Machine-learning estimates, not calculations

Q: What does ML-r²SCAN+rVV10 give for germanium monosulfide (100) [Pnma] grown on RbTmO2(0001) [R-3m]?
A: The separation work is 0.3 J m-2.

Q: What does ML-r²SCAN+rVV10 give for iridium(110) [Fm-3m] grown on rhenium(0001) [P63/mmc]?
A: The separation work is 5.56 J m-2.

Q: What does ML-r²SCAN+rVV10 give for Pm-3m RuAl(110) on R-3m Y2C(10-14)?
A: The separation work is 2.82 J m-2.

Task: estimate the ML-r²SCAN+rVV10 result for Y4C5(010) [Pbam] grown on diplatinum silicide (100) [I4/mmm].
Answer: separation work 2.96 J m-2